Surrogate-model predictions

We ran ML-predicted HSE06 on Ag on Hf's site next to Ca on Hf's site in monoclinic HfO2 and found that its energy released by the reaction Ag_Hf(-1) + Ca_Hf(0) → Ag_Hf–Ca_Hf(-1) is 1.07 eV.